Surrogate-model predictions

## cubic CsCl (110) with a bcc Li (110) overlayer
estimated r²SCAN+rVV10 results
remark: this method failed a lab check: work of separation
ideal work of separation (W_sep): 0.3 J m⁻²

## W (110) on top of molybdenum disilicide-type MoSi2 (001)
estimated r²SCAN+rVV10 results
remark: this method has passed no lab check, and failed one on pairs that react
separation work: 4.8 J m⁻²

## Cu (111) on top of ilmenite-type MgTiO3 (10−14)
estimated r²SCAN+rVV10 results
remark: this method failed a lab check: a work of adhesion's change between two substrates
separation work: 0.9 J m⁻²

## hexagonal Ta2GaC (0001) with a trigonal PtSe2 (0001) overlayer
estimated r²SCAN+rVV10 results
ideal work of separation (W_sep): 2.4 J m⁻²

## orthorhombic PtGe2 (010) with an A15 Nb3Au (110) overlayer
estimated r²SCAN+rVV10 results
ideal work of separation (W_sep): 3.4 J m⁻²

## P4/mbm Nb3Si2(110) on Pnma Ca2Sn(100)
estimated r²SCAN+rVV10 results
remark: this method failed a lab check: work of separation
ideal work of separation (W_sep): 2 J m⁻²

## tetragonal NbP (001) with a hexagonal TaS2 (0001) overlayer
estimated r²SCAN+rVV10 results
ideal work of separation (W_sep): 3 J m⁻²

## P63/mcm Sc5Si3(10-10) on Fd-3m ZnAl2O4(110)
estimated r²SCAN+rVV10 results
remark: this method failed a lab check: work of separation
ideal work of separation (W_sep): 2.5 J m⁻²

## F-43m InP(110) on P4/nmm BiOI(001)
estimated r²SCAN+rVV10 results
ideal work of separation (W_sep): 0.2 J m⁻²

## Ca (111) on top of Ti-ended 211 MAX-type Ti2GaC (0001)
estimated r²SCAN+rVV10 results
remark: this method has passed no lab check, and failed one on pairs that react
separation work: 2.1 J m⁻²

## tetragonal PtS (101) with a rhombohedral Ni3Se2 (01-12) overlayer
estimated r²SCAN+rVV10 results
remark: this method failed a lab check: work of separation
ideal work of separation (W_sep): 1.2 J m⁻²

## cubic HfN (100) with a hexagonal MgB2 (0001) overlayer
estimated r²SCAN+rVV10 results
ideal work of separation (W_sep): 3.9 J m⁻²

## Pt (001) on top of ζ-Fe2N-type V2C (110)
estimated r²SCAN+rVV10 results
remark: this method has passed no lab check, and failed one on pairs that react
separation work: 5.3 J m⁻²

## bcc Li (110) with a hexagonal LaCu2 (0001) overlayer
estimated r²SCAN+rVV10 results
ideal work of separation (W_sep): 1.8 J m⁻²

## P63/mmc LaSeF(10-12) on P63mc BeO(10-10)
estimated r²SCAN+rVV10 results
ideal work of separation (W_sep): 1.2 J m⁻²

## tetragonal Zr5Te4 (110) with an orthorhombic ZrGe2 (001) overlayer
estimated r²SCAN+rVV10 results
ideal work of separation (W_sep): 1.7 J m⁻²

## orthorhombic antiperovskite Sr3SiO (100) with a rhombohedral BaGeF6 (01-12) overlayer
estimated r²SCAN+rVV10 results
ideal work of separation (W_sep): 1.2 J m⁻²

## Fm-3m Ag(111) on Pm-3n Nb3Ge(110)
estimated r²SCAN+rVV10 results
ideal work of separation (W_sep): 2.7 J m⁻²

## cubic BaZrO3 (110) with a rhombohedral Ti2O3 (0001) overlayer
estimated r²SCAN+rVV10 results
remark: this method failed a lab check: work of separation
ideal work of separation (W_sep): 2 J m⁻²

## Pnnm PtGe2(110) on I4/mcm Ta2Si(112)
estimated r²SCAN+rVV10 results
ideal work of separation (W_sep): 3.4 J m⁻²

## C40 TaGe2 (0001) with a hexagonal TaB2 (10-11) overlayer
estimated r²SCAN+rVV10 results
ideal work of separation (W_sep): 3.1 J m⁻²

## CsCl-type TmTl (111) with a cubic HfB12 (111) overlayer
estimated r²SCAN+rVV10 results
ideal work of separation (W_sep): 3.5 J m⁻²

## cubic GaAs (110) with a cubic Co2MnSi (111) overlayer
estimated r²SCAN+rVV10 results
remark: this method failed a lab check: work of separation
ideal work of separation (W_sep): 2.5 J m⁻²

## tetragonal Sn (110) with a tetragonal TaO2 (110) overlayer
estimated r²SCAN+rVV10 results
ideal work of separation (W_sep): 1 J m⁻²